GdRbSe$_2$ [#166] / ML-r2SCAN+rVV10 / Young's modulus 62 GPa
NbHPo$_2$ [#160] / ML-r2SCAN shifted to the HSE06 gap with spin–orbit coupling / direct optical absorption onset E$_{onset}$ at 1 μm⁻¹ 1.31 eV